Q: What does ML-DFT-r2SCAN give for Y2NiRuSn2 (I-42d, no. 122)?
A: The modulus of hydrostatic compression is 98 GPa.

Task: estimate the ML-DFT-r2SCAN result for KZn(BCl4)3 (R3, no. 146).
Answer: modulus of hydrostatic compression 9 GPa

Q: What does ML-r2SCAN+U give for CrVPtO6 (P42nm, no. 102)?
A: The modulus of hydrostatic compression is 237 GPa.

Task: estimate the ML-DFT-r2SCAN result for TiNbSn8MoW (I4/mmm, no. 139).
Answer: modulus of hydrostatic compression 111 GPa

Task: estimate the ML-DFT-r2SCAN result for Sr2Pd4Al3Si (P-4m2, no. 115).
Answer: modulus of hydrostatic compression 88 GPa

Task: estimate the ML-DFT-r2SCAN result for Hf2MgTl4Pb5Se12 (C2/c, no. 15).
Answer: modulus of hydrostatic compression 43 GPa

Task: estimate the ML-DFT-r2SCAN result for La4Mg3Ni (P4/mmm).
Answer: modulus of hydrostatic compression 37 GPa

Task: estimate the ML-DFT-r2SCAN result for YIn3 (Pm-3m, no. 221).
Answer: modulus of hydrostatic compression 61 GPa

Task: estimate the ML-DFT-r2SCAN result for ScCu2Al2 (I4/mmm, no. 139).
Answer: modulus of hydrostatic compression 108 GPa

Q: What does ML-DFT-r2SCAN give for LaMg2Ga2Ag24 (C2/c, no. 15)?
A: The modulus of hydrostatic compression is 91 GPa.

Task: estimate the ML-r2SCAN+rVV10 result for La6Y2ON (Fm-3m, no. 225).
Answer: modulus of hydrostatic compression 55 GPa

Q: What does ML-DFT-r2SCAN give for LaScAl6 (P-6m2, no. 187)?
A: The modulus of hydrostatic compression is 76 GPa.

Q: What does ML-r2SCAN+rVV10 give for Sr3OTe2 (P-3m1, no. 164)?
A: The modulus of hydrostatic compression is 43 GPa.

Q: What does ML-DFT-r2SCAN give for Zr5Cu3 (P4/mmm, no. 123)?
A: The modulus of hydrostatic compression is 115 GPa.

Q: What does ML-DFT-r2SCAN give for Ba2MgO3 (P-3m1)?
A: The modulus of hydrostatic compression is 86 GPa.

Task: estimate the ML-DFT-r2SCAN result for Y3AsO3 (C2/m, no. 12).
Answer: modulus of hydrostatic compression 105 GPa

Q: What does ML-DFT-r2SCAN give for La2CuAu3Zr4 (P-4m2, no. 115)?
A: The modulus of hydrostatic compression is 93 GPa.

Q: What does ML-DFT-r2SCAN give for NiAuZn (P21/m, no. 11)?
A: The modulus of hydrostatic compression is 150 GPa.

Q: What does ML-DFT-r2SCAN give for Sr2ZrSnO6 (Pm-3m, no. 221)?
A: The modulus of hydrostatic compression is 168 GPa.

Task: estimate the ML-DFT-r2SCAN result for LiCaTaSO6 (P21).
Answer: modulus of hydrostatic compression 65 GPa

Task: estimate the ML-r2SCAN+rVV10 result for La3Sb2Se (P-3m1).
Answer: modulus of hydrostatic compression 63 GPa

Task: estimate the ML-r2SCAN+U result for GeVMoO6 (Pc, no. 7).
Answer: modulus of hydrostatic compression 247 GPa

Q: What does ML-DFT-r2SCAN give for Sb3AsSe2 (Immm, no. 71)?
A: The modulus of hydrostatic compression is 54 GPa.

Task: estimate the ML-DFT-r2SCAN result for ZrCu2Ga5 (I4/mmm, no. 139).
Answer: modulus of hydrostatic compression 111 GPa